Machine-learning estimates, not calculations

## 4H-SiC, complex of Cl at a Si site and substitutional Sb on the C sublattice
ML-predicted HSE06 results
remark: shallow levels aren't counted
transition level above valence band (+2/+1): 1.5 eV

## polar orthorhombic HfO2, nearest-neighbour pair of Mo at a site normally held by Hf and the Ca_Hf substitutional defect
ML-predicted HSE06 results
binding energy of the neutral pair: 4.58 eV